compound  space group  system  method  defect formation energy [eV]
Sc₂Ba₃O₅Se  P4/mmm, #123  V_O⁰ center, O-rich chemical potentials  ML-DFT-r2SCAN  6.6
Zn₉Si₅  P6₃/m, #176  V_Zn⁰ center, Zn-rich chemical potentials  ML-DFT-r2SCAN  -0.1
HfScN2  R-3m  neutral N vacancy, N-rich  ML-DFT-r2SCAN  4.4
Hf₃O₄Te₂  I4/mmm, #139  V_O⁰ center, O-rich chemical potentials  ML-DFT-r2SCAN  6.1
W4O9  P63/mmc  neutral O vacancy, O-rich  ML-r²SCAN+rVV10  5.1
PtMn  P6/mmm, #191  V_Mn⁰ center, Mn-rich chemical potentials  ML-DFT-r2SCAN  2.1
PdTiGe  P6̄2m, #189  V_Ti⁰ center, Ti-rich chemical potentials  ML-DFT-r2SCAN  2.4
Pt₃NiGe₄  Cmcm, #63  V_Ni⁰ center, Ni-rich chemical potentials  ML-DFT-r2SCAN  1.0